Properties predicted by machine learning for known or invented materials

ML-r²SCAN+U run on LaCaVO5 [P2_1/c] finished: modulus of elasticity in shear = 35 GPa